Machine-learning estimates for real and hypothetical materials (not first-principles results):

* BeMgSe2 (space group Pna2_1), (210) facet: ML-r²SCAN+rVV10 surface energy 0.57 J/m^2
* CuY2Si3 (space group Fmmm): ML-DFT-r2SCAN shear elastic modulus 80 GPa
* a-Al2O3/crystalline Hf3PtC4 interface, with 4.5 O/nm² at the interface: ML-DFT-r2SCAN (remark: a learned potential made the glass; this method failed a lab check) WF_eff 3.89 eV
* Pm-3m SrHg(100) on Ia-3d Y3Al5O12(100): ML-r²SCAN+rVV10 with HSE06 band edges (remark: this method failed a lab check) Schottky barrier to the conduction band 1.09 eV